# Learned estimates of DFT results for known or invented materials (not first-principles results)

We ran ML-r²SCAN+rVV10 on C2/c LiTa3O8(110) on P42/mnm SnO2(101), fit 3 and found that its shortest distance across the interface is 1.94 Å.
When tetragonal Ca2ZnN2 (001) on rhombohedral Ba3As2O8 (0001) is calculated with ML-r²SCAN+rVV10, the shortest distance across the interface is 2.54 Å.
When monoclinic tantalum diarsenide (20-1) on hexagonal tungsten carbide (11-20), lattice match 4 is calculated with ML-r²SCAN+rVV10, the shortest distance across the interface is 2.10 Å.
When cubic rubidium auride oxide (110) on monoclinic bismuth dioxide (100) is calculated with ML-r²SCAN+rVV10, the shortest distance across the interface is 2.31 Å.
We ran ML-r²SCAN+rVV10 on tetragonal CoPt (001) on cubic gallium antimonide (100) and found that its shortest distance across the interface is 2.48 Å.
We ran ML-r²SCAN+rVV10 on P-421m BaSe3(100) on P63mc GaN(10-10) and found that its shortest distance across the interface is 2.32 Å.
When hexagonal carbon (0001) on cubic potassium zinc fluoride (100) is calculated with ML-r²SCAN+rVV10, the shortest distance across the interface is 2.88 Å.
We ran ML-r²SCAN+rVV10 on cubic YIr2 (100) on face-centered cubic gold (111), lattice match 2 and found that its shortest distance across the interface is 2.70 Å.
When cubic cesium bromide (110) on monoclinic niobium pentoxide (100) is calculated with ML-r²SCAN+rVV10, the shortest distance across the interface is 2.79 Å.
We ran ML-r²SCAN+rVV10 on P63/mmc Pt2Si3(0001) on I4/mmm MoSi2(101) and found that its shortest distance across the interface is 2.29 Å.
We ran ML-r²SCAN+rVV10 on hexagonal Y5Ge3 (10-10) on orthorhombic LaRh (010) and found that its shortest distance across the interface is 2.66 Å.
We ran ML-r²SCAN+rVV10 on hexagonal boron nitride (0001) on tetragonal barium titanate (110) and found that its shortest distance across the interface is 2.29 Å.